Surrogate-model predictions

{"compound": "film of W5Si3-type V₅Si₃(100) on tetragonal MgF₂(100)", "method": "ML-r2SCAN+rVV10", "remark": "this method failed a lab check: work of separation", "work of separation W_sep [J m⁻²]": 1}
{"compound": "film of L12 NbRh₃(110) on Cu3Au-type NbIr₃(110)", "method": "ML-r2SCAN+rVV10", "work of separation W_sep [J m⁻²]": 7.1}
{"compound": "film of rhombohedral InSe(0001) on wurtzite CuI(10-10)", "method": "ML-r2SCAN+rVV10", "work of separation W_sep [J m⁻²]": 0.3}
{"compound": "Fm-3m NaF(100) on Fm-3m Mg2Ge(111)", "method": "ML-r2SCAN+rVV10", "work of separation W_sep [J m⁻²]": 0.6}
{"compound": "film of hexagonal MoP(0001) on hexagonal YSi₂(10-10)", "method": "ML-r2SCAN+rVV10", "work of separation W_sep [J m⁻²]": 4.5}
{"compound": "film of cubic Mo₃Ga(111) on zircon TbVO₄(100)", "method": "ML-r2SCAN+rVV10", "remark": "this method failed a lab check: work of separation", "work of separation W_sep [J m⁻²]": 1.9}
{"compound": "film of cubic ScB₁₂(110) on trigonal Ni₂In₃(01-11)", "method": "ML-r2SCAN+rVV10", "work of separation W_sep [J m⁻²]": 2.6}
{"compound": "film of tetragonal Ga₂Te₅(100) on hexagonal MnTe(10-10)", "method": "ML-r2SCAN+rVV10", "work of separation W_sep [J m⁻²]": 0.5}
{"compound": "Fm-3m VH2(111) on P-421c Pd4Se(110)", "method": "ML-r2SCAN+rVV10", "work of separation W_sep [J m⁻²]": 2.8}
{"compound": "CoAl(110) coating on Ga₂O₃(11−20) (corundum structure)", "method": "ML-r2SCAN+rVV10", "remark": "this method failed a lab check: a work of adhesion's change between two substrates", "work of separation W_sep [J m⁻²]": 2}
{"compound": "P6322 BaAl2O4(10-10) on P63mc BeO(10-10)", "method": "ML-r2SCAN+rVV10", "work of separation W_sep [J m⁻²]": 1.6}
{"compound": "Fm-3m ThP(100) on I-42d AgAlSe2(101)", "method": "ML-r2SCAN+rVV10", "remark": "this method failed a lab check: work of separation", "work of separation W_sep [J m⁻²]": 1}
{"compound": "film of orthorhombic PtF₄(100) on cubic MgAl₂O₄(111)", "method": "ML-r2SCAN+rVV10", "work of separation W_sep [J m⁻²]": 2.3}
{"compound": "film of tetragonal TiH₂(101) on monoclinic HfTe₃(001)", "method": "ML-r2SCAN+rVV10", "work of separation W_sep [J m⁻²]": 0.8}
{"compound": "film of cubic Nb₃Pt(110) on hexagonal Hf(10-10)", "method": "ML-r2SCAN+rVV10", "work of separation W_sep [J m⁻²]": 4.5}
{"compound": "Pnma Ir2Si(100) on Pm-3m ZrRh3(110)", "method": "ML-r2SCAN+rVV10", "work of separation W_sep [J m⁻²]": 4.8}